Calculated results with some random noise added

{"formula": "SiGe", "sg": "F-43m", "case": "interstitial Zn carrying total charge +2, ordered zinc-blende", "xc": "approximate r2SCAN", "migration barrier (in all three dimensions) [eV]": 0.12}
{"formula": "bixbyite Y2O3", "case": "interstitially diffusing Fe, q = 0, unpaired electrons: 2", "xc": "approximate r2SCAN", "diffusion barrier (in all three dimensions) [eV]": 0.92}
{"formula": "YF3", "sg": "Pnma", "case": "migration of interstitial Co, orthorhombic, charge +3", "xc": "approximate r2SCAN", "remark": "At the highest saddle the closed shell isn't the lowest electronic state; If the spin changes on the way, to 4 unpaired electrons, the barrier in r2SCAN could be as low as 2.11 eV; If the spin changes on the way, to 4 unpaired electrons, the barrier in HSE06 could be as low as 1.87 eV; If the spin changes on the way, to 2 unpaired electrons, the barrier in r2SCAN in the smaller cell could be as low as 2.62 eV", "rate-limiting migration barrier (along [0 1 0]) [eV]": 3.31}
{"formula": "CaF2", "sg": "Fm-3m", "case": "N interstitial in the -1 charge state, fluorite-type, unpaired electrons: 2", "xc": "approximate HSE06", "migration barrier (in all three dimensions) [eV]": 0.43}
{"formula": "zinc-blende ZnTe", "case": "vacancy-mediated Sc_Zn (V_Zn partner) with charge -1", "xc": "approximate HSE06", "diffusion barrier (in all three dimensions) [eV]": 0.74}
{"formula": "monoclinic HfO2", "case": "Mo interstitial [+2], unpaired electrons: 2", "xc": "approximate HSE06", "migration barrier (along [1 0 1]) [eV]": 2.59}
{"formula": "SiO2", "sg": "P3221", "case": "migration of interstitial Pd, α-quartz, charge 0", "xc": "approximate r2SCAN", "migration barrier (along [0 0 1]) [eV]": 0.37}
{"formula": "ZnS", "case": "Zn-site Ga with an adjacent Zn vacancy with charge -1, zinc-blende", "xc": "approximate r2SCAN", "migration barrier (in all three dimensions) [eV]": 1.81}